{"formula": "TbPO₄(110) [I4₁/amd] covered by Pt(100) [Fm3̄m]", "xc": "ML-r2SCAN+rVV10 with HSE06 band edges", "remark": "this method failed a lab check; 4f levels left out", "E_c − E_F at the interface [eV]": 4.11}